Crystal	Space group	Case	Method	Remark	Result
a-SiO2/(Pa,Zr)Ox/a-HfO2 (Pa:Zr = 75:25 in the interlayer)	-	-	ML-r2SCAN	a learned potential made the glass; this method failed a lab check; the HfO2 is largely crystalline	threshold shift -0.163 V
junction between CaSnxGe1−xO3 (x = 0.5) and SrHfO3 on CaTiO3(001)	-	-	an ML model of a dielectric-dependent hybrid + spin-orbit coupling	this method failed a lab check	hole barrier from the first layer into the second -0.32 eV
Si0.9Zn0.1O1.9 on a WSe2 monolayer substrate	-	-	ML-r²SCAN with hybrid band edges	a learned potential made the glass; this method failed a lab check	electron barrier 1.81 eV
YMg6Ti	P4/mmm	(001) surface	ML-RPBE	-	work function 3.30 eV
Cd3TePo2	I-4m2, #119	-	ML-HSE06	-	estimated band gap 0.60 eV
W2FeKO8	P-1, #2	-	ML-r2SCAN	-	hole mass 11.6 m_e
monolayer TiS3 on VSe2	-	-	ML-r²SCAN+rVV10 with HSE06 band edges	this method failed a lab check	electron barrier 0.55 eV
amorphous Al69Si22Sc9 oxide	-	-	ML-HSE06	a learned potential made the glass	estimated gap with tail states 5.51 eV
junction between BaxSr1−xHfO3 (x = 0.5) and BaTiO3 on Sr0.5Pb0.5HfO3(001)	-	-	an ML model of a dielectric-dependent hybrid + spin-orbit coupling	this method failed a lab check	electron barrier from the first layer into the second -2.12 eV
Ca2ZnGa3AgPt14	P-1	-	ML-r2SCAN	-	phonon-limited resistivity at 300 K 38.1 μΩ cm
junction between GaAs1−xPx (x = 0.125) and Ge on Si0.5Ge0.5(001)	-	-	ML-HSE06 + spin-orbit coupling	this method failed a lab check	electron barrier from the first layer into the second -0.02 eV
Co10CeGe5	I4/mcm, #140	-	ML-r2SCAN	-	estimated band gap 0.00 eV
Rh2In5Y5Ba3S15	Pnma, #62	-	ML-HSE06	-	formation energy -1.65 eV per atom
bilayer Sn3Se2	-	-	ML-r²SCAN+rVV10	this method failed a lab check	work of separation 0.424 J/m²
Ga4N3P	P-43m, #215	point defect N_{P}, defect formation energy minimized over growth conditions	ML-r²SCAN with HSE06 band edges	further charges may be stable	formation energy with Fermi level in mid gap 1.91 eV
amorphous Hf0.44Si0.37Zr0.19Ox	-	-	ML-r²SCAN+rVV10	a learned potential made the glass	density 5.92 g/cm³
HfO2 with a crystalline Pd3Zr metal gate, interfacial oxygen 7 nm⁻²	-	-	ML-r2SCAN	a learned potential made the glass; this method failed a lab check	effective work function 4.82 eV
Cd7TlMg7CsO15	P-3m1, #164	point defect In_{Cd}	ML-HSE06	further charges may be stable	transition level above valence band (+1/0) 1.69 eV
CaSb3	C2/m, #12	(001) surface plane	ML-r2SCAN	-	work function 3.49 eV
LaCuAu11	C2/m	-	ML-r2SCAN	-	plasma frequency 4.59 eV
TeO3	P2_1/c, #14	(001) surface plane	an ML model of the study of adsorption in HSE06 (starting from r²SCAN's structures)	-	adsorption energy of H by HSE06 -2.14 eV
VCoO4	Cmcm, #63	300 K	ML-r²SCAN+U	-	isotopically pure lattice thermal conductivity 35 W/(m K)
F-43m GaSb(110) on Pmc21 AlInN2(100) [wurtzite (11-20)]	-	-	ML-r²SCAN+rVV10 with HSE06 band edges	-	valence offset (film less substrate) 1.71 eV
Cu(Ga) alloy at 750 K	-	-	ML-r2SCAN	-	free energy of segregation to grain boundaries -0.22 eV
orthorhombic TaVO5(101)/scheelite-type CaWO4(001) junction	-	-	ML-r²SCAN+rVV10 with HSE06 band edges	-	valence offset (film less substrate) 0.01 eV
NpAgKBr6	P-31c, #163	-	ML-r²SCAN+U+rVV10	-	electron effective mass 35 electron masses
amorphous Sn0.53Ga0.24Ge0.23O1.88	-	-	ML-r²SCAN+rVV10	a learned potential made the glass	Young's modulus 114 GPa
hexagonal close-packed Os(10-10) deposited on monoclinic Nb2O5(111)	-	-	ML-r²SCAN+rVV10 with HSE06 band edges	this method failed a lab check	electron barrier 0.67 eV
tetragonal Ba3SiO5(110) on a cubic SrTiO3(110) substrate	-	-	ML-r²SCAN+rVV10	this method failed a lab check	work of separation 1.58 J/m²
CuMoTeBr	P63/m	-	ML-r2SCAN	-	shear modulus 9.5 GPa
TlAgCd2Te3	P63/mmc	(10-10) surface	ML-r²SCAN+rVV10	-	surface energy 0.35 J/m²
Zr2BaN3	P-3m1, #164	(01-12) surface plane	ML-PBEsol	-	surface energy 0.93 J/m²